| compound | space group | system | method | remark | result |
|---|---|---|---|---|---|
| ZnGa₂Te₄ | I4̄ | Te antisite on the Zn site, optimal growth conditions for forming the defect | ML-r2SCAN+rVV10 with HSE06 band edges | further charges may be stable | formation energy (EF = Eg/2) 1.49 eV |
| In(101)–Ga₂O₃(010) (β-gallia type) interface | - | - | ML-r2SCAN+rVV10 with HSE06 band edges | - | electron injection barrier 0.99 eV |
| ScZrRu | Pbcm | - | ML-DFT (r2SCAN) | - | estimated E_gap 0.00 eV |
| amorphous Mg0.7Si0.3O1.3 on Si | - | - | ML-r2SCAN with hybrid band edges | a learned potential made the glass; this method failed a lab check | CBO (barrier for electrons) 1.88 eV |